Approximate values from a learned model for possibly hypothetical materials (not first-principles results):

With ML-r2SCAN+rVV10, we obtain for one aluminum and one bismuth atom with their lattice sites swapped in Al1 Bi1 Se3 [Pnma, no. 62] (charge: 0) an energy to exchange two nearby atoms of 1.73 eV.

Calculations on glassy Zn6Si22Se44S28 (at.%) with ML-r2SCAN+rVV10 (remark: a learned potential made the glass) yield a Young's modulus of 13.4 GPa.

With ML-r2SCAN, we obtain for a-Sr$_{0.51}$Hf$_{0.49}$O$_{1.49}$ (remark: a learned potential made the glass) a static dielectric constant of 14.9.

With ML-r2SCAN, we obtain for Pt in the Au matrix (T = 550 K) a free energy of segregation to grain boundaries of -0.06 eV.

Calculations on the (001) facet of Bi5 Y1 [Cmmm, no. 65] with ML-r2SCAN yield an adsorption energy of H by r2SCAN of 0.47 eV.

With ML-HSE06, we obtain for substitutional As on the Ge site in Ge1 S2 [P2$_1$/c, no. 14] (remark: further charges may be stable) a transition level above valence band (+1/0) of 1.78 eV.

Calculations on Bi2 Ge1 Sc3 [P$\bar{3}$m1, no. 164] with ML-r2SCAN yield a predicted band gap of 0.00 eV.

With ML-r2SCAN, we obtain for the (110) surface of ZrCo [I213] a work function of 3.80 eV.